Estimated by a model fitted to DFT

baddeleyite (ZrO2), interstitial Na in the first coordination shell of one Li atom in place of a host Zr atom by ML-HSE06 => defect-pair binding energy for Li_Zr(-1) + Na_i(+1) → Li_Zr–Na_i(0) 1.22 eV